Estimates, from a fitted model

Columns: ML-estimated enthalpy of formation ΔH_f [eV/atom]; ML-estimated melting temperature T_m [K]; ML-estimated bulk modulus [GPa]; ML-estimated Debye θ [K]; ML-estimated volume per atom [Å³]
ZnNi2, -0.19 1315 160 390 11.72
TlZn2, 0.08 521 50 140 19.74
LiMg2, -0.06 749 28 400 21.9
LuIn4, -0.33 958 57 170 24.4
SrS4W, -1.14 1293 37 210 25.2
CrPb5Se8, -0.45 1009 39 150 26.9
C4Br3Cl3, 0.03 369 9 150 23.2
SrCe0.9Y0.1O2.975, -3.53 2163 110 410 15.60
TbCoTe3, -0.85 1366 53 200 25.4
Rb3As5O9, -1.62 748 17 200 19.83
TiRh5, -0.39 1985 250 450 14.01
NaZnN, -0.23 1212 80 460 12.94
Ga4Sn, -0.03 394 56 220 20.8
SrPd6, -0.26 1762 130 280 17.46
Fe3As, -0.13 1234 120 320 12.53
ZrRh2, -0.68 2001 210 330 16.00
P21/c NaH2NO3, -0.90 485 20 320 11.24
HN3, 0.43 304 9 270 10.90
Li2CdF4, -2.84 1024 59 370 11.49
Pr0.03La0.97H1.9, -0.72 1475 63 340 15.26
Fe2O12Pr2Si3, -2.97 1672 130 530 11.94
Hf3B2, -0.66 2493 170 370 14.68
Pb2PdO3, -0.97 1206 54 200 16.21
Zn9Sb2P4, -0.27 1161 64 270 20.2